These calculated values have been blurred a little, so none is exact.

Question: For a defect pair of a vacant oxygen site and a substitutional nitrogen impurity at the oxygen site in argutite (GeO$_{2}$), what is the metastable (0/-) CTL above the VBM in approximate DFT (r2SCAN)? Answer: about 2.35 eV.
The approximate hybrid DFT (HSE06) prediction for the metastable (2+/+) CTL above the VBM of Ge on Ga's site next to a vacancy of O in beta-Ga2O3 (C2/m) is about 1.66 eV.
The approximate hybrid DFT (HSE06) result for the metastable (0/-) CTL above the VBM of a defect pair of a substitutional boron impurity at the aluminum site and a substitutional boron impurity at the aluminum site in 2H-AlN is about 5.1 eV.
For a defect pair of an oxygen interstitial and an oxygen interstitial in orthorhombic HfO$_{2}$ (Pca2$_{1}$, #29), the approximate hybrid DFT (HSE06) metastable (2+/+) CTL above the VBM is 0.84 eV.
The metastable (4+/3+) CTL above the VBM obtained with approximate hybrid DFT (HSE06) for a defect pair of hydrogen at an interstitial site and a substitutional nitrogen impurity at the oxygen site in cubic Sc$_{2}$O$_{3}$ (Ia$\bar{3}$, #206) is about 0.73 eV.
The value we adopt for the approximate DFT (r2SCAN) metastable (2+/+) CTL above the VBM of C on N's site next to Ca on Ga's site in wurtzite GaN (P63mc) is about 0.6 eV.
Within approximate DFT (r2SCAN), the metastable (5+/4+) CTL above the VBM for a defect pair of a substitutional sulfur impurity at the oxygen site and a substitutional nitrogen impurity at the oxygen site in monoclinic Ga$_{2}$O$_{3}$ (remark: N_O–S_O(+5) may not be converged; the host may rearrange around N_O–S_O(+5)) comes to -0.29 eV.
For reference, the approximate hybrid DFT (HSE06) metastable (3+/2+) CTL above the VBM for a defect pair of an oxygen interstitial and an oxygen interstitial in monoclinic HfZrO$_{4}$ (Pc, #7, ordered alloy) is 0.7 eV.
For the metastable (2-/3-) CTL above the VBM of a substitutional tungsten impurity at the hafnium site in ferroelectric orthorhombic HfO$_{2}$, approximate hybrid DFT (HSE06) yields 5.07 eV.
Approximate DFT (r2SCAN) puts the metastable (2+/+) CTL above the VBM for a defect pair of a substitutional yttrium impurity at the hafnium site and a substitutional sulfur impurity at the oxygen site in monoclinic HfO$_{2}$ (remark: a level of S_O–Y_Hf may be missing) at about 0.74 eV.
With the approximate hybrid DFT (HSE06) functional, the metastable (-/2-) CTL above the VBM for a defect pair of a vacant oxygen site and a substitutional nitrogen impurity at the oxygen site in zircon-type ZrSiO$_{4}$ works out to 6.02 eV.
With the approximate hybrid DFT (HSE06) functional, the metastable (+/0) CTL above the VBM for a defect pair of nitrogen at an interstitial site and nitrogen at an interstitial site in 4H-SiC works out to about 0.94 eV.
System: a defect pair of a substitutional tin impurity at the hafnium site and a substitutional calcium impurity at the hafnium site in baddeleyite-type HfO$_{2}$; functional: approximate DFT (r2SCAN); metastable (-/2-) CTL above the VBM: about 1.03 eV.
As for a defect pair of an oxygen interstitial and hydrogen at an interstitial site in orthorhombic HfO$_{2}$ (Pca2$_{1}$, #29), the metastable (0/-) CTL above the VBM with approximate hybrid DFT (HSE06) comes out at 1.66 eV.
The metastable (2-/3-) CTL above the VBM obtained with approximate DFT (r2SCAN) for a defect pair of a substitutional lanthanum impurity at the hafnium site and a substitutional calcium impurity at the hafnium site in monoclinic HfO$_{2}$ is 0.42 eV.
For reference, the approximate hybrid DFT (HSE06) metastable (+/0) CTL above the VBM for a substitutional silicon impurity at the aluminum site in theta-Al$_{2}$O$_{3}$ is 6.50 eV.
